Compound & Symmetry & System & Functional & Remark & Result \\
\hline
NaPTeO$_{6}$ & P$\bar{3}$1c & - & ML-DFT (r2SCAN) & - & ion-clamped dielectric constant 3.0 \\
BaTi$_{6}$O$_{13}$ & C2/m & - & ML-G0W0 with spin-orbit coupling & - & estimated band-gap energy 4.4 eV \\
(010)-oriented SrCaGeO$_{4}$ surface & Pnma & - & ML-DFT (r2SCAN) & - & valence band maximum below the vacuum level 4.9 eV \\
CaV2O6 & Pnma & neutral V vacancy, V-rich & ML-DFT (r2SCAN) & - & formation enthalpy 11.5 eV \\
Be$_{3}$Zn$_{2}$Ag$_{5}$O$_{5}$F$_{5}$ & P2$_{1}$/c & - & ML-DFT (r2SCAN) & without LO-TO splitting & highest Γ-point phonon frequency 936 cm-1 \\
CsPt3Ga4 & P4/mmm & neutral Ga vacancy, Ga-rich & ML-DFT (r2SCAN) & - & formation enthalpy 1.2 eV \\
Zn$_{3}$Be$_{3}$Se$_{4}$S$_{2}$ & Fmmm & - & ML-r2SCAN+rVV10 & - & effective hole mass 0.6 m_0 \\
ScTi2Nb & Fmmm & - & ML-DFT (r2SCAN) & - & estimated band-gap energy 0.0 eV \\
Pt$_{3}$B$_{8}$S$_{14}$ & P$\bar{3}$ & - & ML-r2SCAN+rVV10 & - & estimated band-gap energy 1.0 eV \\
Cu$_{3}$Au(111) bonded to VSi$_{2}$(11$\bar{2}$1) & - & - & ML-r2SCAN+rVV10 & this method failed a lab check & reversible work per unit area to separate the interface into two free surfaces 2.9 J m⁻² \\
monolayer MoSi2N4 on NbC(100) & - & - & ML-r2SCAN+rVV10 with HSE06 band edges & this method failed a lab check & barrier height Φ$_{Bn}$ 0.0 eV \\
LuPb/amorphous Al$_{2}$O$_{3}$ interface & - & - & ML-DFT (r2SCAN) & a learned potential made the glass; this method failed a lab check & effective workfunction Φ$_{eff}$ 3.4 eV \\
Ge$_{0.61}$Ta$_{0.23}$Y$_{0.16}$O$_{2.035}$ glass & - & - & ML-DFT (r2SCAN) & a learned potential made the glass & formation energy E$_{f}$ -2.5 eV/atom \\
La$_{0.58}$Ti$_{0.34}$Ge$_{0.08}$O$_{1.71}$ glass & - & - & ML-r2SCAN+rVV10 & a learned potential made the glass & elastic modulus 89 GPa \\
Rh(001) bonded to Sn-terminated SrSnO$_{3}$(010) & - & - & ML-r2SCAN+rVV10 with HSE06 band edges & - & barrier height Φ$_{Bn}$ 1.3 eV \\
CrNb$_{4}$Co$_{10}$Ga$_{5}$ & R$\bar{3}$m & - & ML-DFT (r2SCAN) & - & shear modulus G 97 GPa \\
film of As$_{2}$Se$_{3}$(010) on La$_{2}$Hf$_{2}$O$_{7}$(110) & - & - & ML-r2SCAN+rVV10 & this method failed a lab check & work per unit area to separate the interface into two free surfaces 0.3 J m⁻² \\
Ge$_{21}$Se$_{38}$Si$_{27}$Te$_{14}$ glass & - & - & an ML model of a learned potential & - & mass density (ρ) 3.9 g/cm³ \\
CaHf$_{3}$C$_{3}$ & C222$_{1}$ & - & ML-DFT (r2SCAN) & - & shear modulus G 95 GPa \\
Na$_{2}$SrBe$_{2}$H$_{8}$ & P$\bar{6}$m2 & - & ML-r2SCAN+rVV10 & - & estimated band-gap energy 4.7 eV \\
BaGe$_{3}$S$_{4}$ & Pm & - & ML-r2SCAN+rVV10 & without LO-TO splitting & highest Γ-point phonon frequency 364 cm-1 \\
Ba$_{2}$MgCoO$_{2}$Te$_{2}$ & P3m1 & - & ML-r2SCAN+rVV10 & - & ΔH$_{f}$ -1.9 eV/atom \\
CsNdCdSe$_{3}$ & Cmcm & - & ML-r2SCAN+rVV10 & - & electron band mass 0.5 m_0 \\
Ba$_{2}$CaAs$_{2}$ & Cmcm & potassium atom occupying a barium lattice site, growth conditions giving the lowest defect formation energy & ML-r2SCAN+rVV10 with HSE06 band edges & further charges may be stable & E$_{form}$ (E$_{F}$ at midgap) 0.5 eV \\
Pb(001) bonded to YPO$_{4}$(100) & - & - & ML-r2SCAN+rVV10 & this method failed a lab check & reversible work per unit area to separate the interface into two free surfaces 0.4 J m⁻² \\
amorphous Ti22Ag13Te65 & - & - & ML-r2SCAN+rVV10 & a learned potential made the glass & ΔE$_{f}$ -0.2 eV/atom \\
SiZrBO$_{x}$N$_{y}$ glass (Si:Zr:B = 65:20:15, O:N = 70:30) & - & - & ML-r2SCAN+rVV10 & a learned potential made the glass & mass density (ρ) 3.1 g/cm³ \\
(103)-oriented Co$_{8}$Ga surface & I4/mmm & - & ML-DFT (r2SCAN) & - & surface formation energy 2.4 J m⁻² \\
In0.25Ga0.75As0.1875Sb0.8125/MgSe on InP(001) & - & - & ML-HSE06+SOC & this method failed a lab check & barrier height for electrons going from In$_{0.25}$Ga$_{0.75}$As$_{0.1875}$Sb$_{0.8125}$ to MgSe 0.4 eV \\
Cs6Si3H15Cl2F & I4mm & - & ML-DFT (r2SCAN) & - & ΔH$_{f}$ -0.7 eV/atom \\
YP(100) on a Mg$_{2}$V$_{2}$O$_{7}$(001) substrate & - & - & ML-r2SCAN+rVV10 with HSE06 band edges & this method failed a lab check & barrier height Φ$_{Bn}$ 0.4 eV \\
(110)-oriented SrCu$_{3}$O$_{4}$ surface & Pm$\bar{3}$n & from the bulk band edges & ML-DFT (r2SCAN) & - & valence band maximum below the vacuum level 5.2 eV \\